Formula, Symmetry, Theory, C11 [GPa]
MoCrGaC, P63mc, ML-r²SCAN, 306
monoclinic SiGeF8, P2_1/m, ML-r²SCAN, 52
Sc8Np3SbTe4, R-3m, ML-r2SCAN+rVV10, 116
triclinic Ca4Y4Fe3SnPt2, P1, ML-r²SCAN, 84
rhombohedral LaU2Ga2NiAg, R-3m, ML-r²SCAN, 132
tetragonal IrCo, P4/mmm, ML-r²SCAN, 481
ZrIr2Ga3, P6/mmm, ML-r²SCAN, 288
triclinic Ge2H10C3Se2N2, P-1, ML-r2SCAN+rVV10, 23
orthorhombic Zr2GaAg3, Amm2, ML-r²SCAN, 167
orthorhombic Hf3NiIr2Ga2Al, Amm2, ML-r²SCAN, 249
tetragonal Cu5Zn2Sn, I4/mmm, ML-r²SCAN, 179
orthorhombic Tb2ReB6, Pbam, ML-r²SCAN, 458
rhombohedral TlSF, R3m, ML-r2SCAN+rVV10, 59
tetragonal Sr4Ga11Ge4Se3, P4/mmm, ML-r²SCAN, 93
trigonal TiVGaC, P3m1, ML-r²SCAN, 336
triclinic CaGa4O8, P-1, ML-r2SCAN+U, 199
hexagonal YCo3ZnB, P6/mmm, ML-r²SCAN, 240
tetragonal Ti9Ga7As2Pd7Au5, P4mm, ML-r²SCAN, 194
monoclinic Cu2MgO4, P2/m, ML-r2SCAN+U, 208
tetragonal IrSiAu4, I4/mcm, ML-r²SCAN, 226
trigonal CsSn7Se14, P-3, ML-r2SCAN+rVV10, 55
Fe5Ni5SnGe, Aea2, ML-r²SCAN, 268
KCo4InS8, F-43m, ML-r²SCAN, 133
tetragonal OP2Al2, I4/mmm, ML-r²SCAN, 175
cubic Ba3Bi4O12, Im-3m, ML-r²SCAN, 240
monoclinic LiMoO3F, P2_1/m, ML-r²SCAN, 99
tetragonal Ti5Ni4Ge, P4/mmm, ML-r²SCAN, 205
tetragonal TiTaB6, P4/mmm, ML-r²SCAN, 603
tetragonal NiGe2O6, P4_2/mnm, ML-r2SCAN+U, 337
cubic NiRh2S4, Fd-3m, ML-r²SCAN, 169
Zr3PdIr2In2Al, P-4, ML-r²SCAN, 220
trigonal BaAu2Zn2In, P-3m1, ML-r²SCAN, 119